Estimates for ideal, clean interfaces

1. Fm-3m Co2MnSi(110) on F-43m ZnSe(100): surrogate r²SCAN+rVV10 (remark: this method failed a lab check: work of separation) work of separation 1.54 J m⁻²